Neither calculated nor measured, every value below is a machine-learned model's estimate of what the named method would find. Some random noise has been added.

Modelling the Au_i defect and an extra Ru atom between lattice sites in adjacent positions in the SiGe, ordered as zinc blende (the real alloy is random) lattice with ML-predicted HSE06, one finds that the pairing energy (isolated neutral defects minus neutral pair, positive if bound) is about 0.6 eV.
For a single Si atom replacing B in the first coordination shell of O occupying one N site in cubic BN (remark: all defects neutral), ML-predicted HSE06 gives the binding energy as 1.4 eV.
For Co occupying one Cu site paired with an interstitial H atom at nearest-neighbour distance in Cu2O, the neutral-pair binding energy (positive when the pair is more stable than its separate neutral parts) expected from ML-predicted HSE06 is about 1.78 eV.
ML-predicted r2SCAN | interstitial Ru at the plane of contact between Lu3Si5 and Si(111) (remark: an idealized interface) | segregation energy per atom (most stable interface position minus a position inside the semiconductor) | -2.6 eV
For the interfacial dopant segregation energy for substitutional P at an interface site in the Gd3Si5/SiGe(001) stack (remark: an idealized interface), the ML-predicted r2SCAN value is -1.8 eV.
